{"compound": "SrBeTe2", "space_group": "Pmn21", "system": "at 300 K", "method": "ML-r2SCAN+rVV10", "phonon thermal diffusivity D_ph [mm²/s]": 2.0}
{"compound": "CsBa9U3P4N19", "space_group": "P-4m2", "system": "at 300 K", "method": "ML-DFT (r2SCAN)", "phonon thermal diffusivity D_ph [mm²/s]": 1.0}